Estimated by a model fitted to DFT

compound	method	remark	work of separation [J/m²]
Fm-3m NdSe(100) on Pm-3m BaSnO3(100)	estimated r2SCAN+rVV10	this method failed a lab check: work of separation	2.82
P-6m2 WC(10-11) on R-3m Sr3V2O8(01-12)	estimated r2SCAN+rVV10	this method failed a lab check: work of separation	1.45
P21/m HfTe3(001) on Cmcm CaAg(001)	estimated r2SCAN+rVV10	-	1.62
RuAl(110)/NiSi(111) (MnP type)	estimated r2SCAN+rVV10	this method has passed no lab check, and failed one on pairs that react	4.23
YPt<sub>2</sub>(110)/RbAgO(110) interface	estimated r2SCAN+rVV10	this method failed a lab check: work of separation	0.99
Co(0001) on LaPO4(001) (monazite structure)	estimated r2SCAN+rVV10	this method failed a lab check: a work of adhesion's change between two substrates	0.83
SrWO<sub>4</sub>(112)/SrZnF<sub>4</sub>(112) interface	estimated r2SCAN+rVV10	-	1.18
Ba(110) on Ti-ended Ti2SnC(0001) (211 MAX structure)	estimated r2SCAN+rVV10	this method has passed no lab check, and failed one on pairs that react	1.75
Nb<sub>4</sub>O<sub>5</sub>(100)/MnAl(001) interface	estimated r2SCAN+rVV10	-	3.34
P63/mmc Mg(0001) on P-3m1 MgI2(0001)	estimated r2SCAN+rVV10	this method failed a lab check: work of separation	0.18
Immm Nb3B4(001) on P42/nmc HfO2(001)	estimated r2SCAN+rVV10	this method failed a lab check: work of separation	2.42
TeO<sub>2</sub>(110)/ZnTe(110) interface	estimated r2SCAN+rVV10	-	0.39
Pd(100)/Ti<sub>2</sub>O<sub>3</sub>(11-20) interface	estimated r2SCAN+rVV10	-	2.45
CoB(001)/Ti<sub>6</sub>O(10-10) interface	estimated r2SCAN+rVV10	-	5.7
SrNb<sub>4</sub>O<sub>6</sub>(001)/V(110) interface	estimated r2SCAN+rVV10	-	2.2
W(110)/OsB<sub>2</sub>(210) (ruthenium diboride type)	estimated r2SCAN+rVV10	this method has passed no lab check, and failed one on pairs that react	4.72
Gd<sub>3</sub>GaO<sub>6</sub>(110)/RuSb<sub>2</sub>(110) interface	estimated r2SCAN+rVV10	-	0.56
Mg(0001)/Pd<sub>3</sub>Sn(110) interface	estimated r2SCAN+rVV10	-	3.06
Im-3m Li(100) on P-3m1 CaMg2Bi2(0001)	estimated r2SCAN+rVV10	this method failed a lab check: work of separation	1.05
W<sub>2</sub>B(211)/BaMoO<sub>3</sub>(100) interface	estimated r2SCAN+rVV10	-	2.95
CuAl<sub>2</sub>(211)/HgPo(110) interface	estimated r2SCAN+rVV10	-	1.38
Cu(110)/LaPt<sub>2</sub>(110) interface	estimated r2SCAN+rVV10	-	3.02
P212121 As2O5(100) on P-4m2 AlInAs2(100) [zincblende (110)]	estimated r2SCAN+rVV10	-	1.5
Pt<sub>2</sub>Si(112)/RuS<sub>2</sub>(100) interface	estimated r2SCAN+rVV10	this method failed a lab check: work of separation	1.71
FeB(110)/Al(100) interface	estimated r2SCAN+rVV10	-	2.7
ZnGeO<sub>3</sub>(0001)/InF<sub>3</sub>(0001) interface	estimated r2SCAN+rVV10	-	0.84
CoF<sub>2</sub>(110)/MnF<sub>2</sub>(110) interface	estimated r2SCAN+rVV10	-	1.49
ScGe(010)/SrPd<sub>2</sub>(100) interface	estimated r2SCAN+rVV10	-	2.33
BaGeF<sub>6</sub>(10-10)/tetragonal HfO<sub>2</sub>(001) interface	estimated r2SCAN+rVV10	-	0.42
Pm-3m ScPt3(111) on Ibam SiS2(100)	estimated r2SCAN+rVV10	this method failed a lab check: work of separation	0.58
hexagonal BN(0001)/PbSe(110) interface	estimated r2SCAN+rVV10	-	0.33
fcc Co(111)/NbRh<sub>3</sub>(110) interface	estimated r2SCAN+rVV10	-	4.13